Crystal  Symmetry  Theory  Imaginary part of the interband dielectric function at 2 eV
Mg3Pd2Sn4  C2/m  ML-DFT (r2SCAN)  22.5
PRu2Te  R-3m  ML-DFT (r2SCAN)  19.7
Cu4MgPd5  R3m  ML-DFT (r2SCAN)  17.0
Ag2Au15La2  R-3m  ML-DFT (r2SCAN)  10.9